Machine-learning estimates, not calculations

formula & system & method & result \\
\hline
hafnon, HfSiO4 & extra, interstitial iron atom beside tungsten replacing a silicon atom & surrogate HSE06 & fixed-charge binding energy (q = +3) -0.59 eV \\
wurtzite GaN & Ge on Ga's site next to interstitial Ga & ML-predicted HSE06 & stabilization energy of the pair in Ge_Ga(+1) + Ga_i(+3) → Ge_Ga–Ga_i(+4) -1.53 eV \\
monoclinic ZrO2 & Mg_Zr-W_Zr complex & ML-estimated HSE06 & energy gain upon Mg_Zr(-2) + W_Zr(+1) → Mg_Zr–W_Zr(-1) 0.61 eV \\
diamond cubic Si & substitutional S on the Si sublattice next to an extra, interstitial Co atom & ML-predicted HSE06 & binding energy for S_Si(0) + Co_i(+1) → S_Si–Co_i(+1) 0.9 eV \\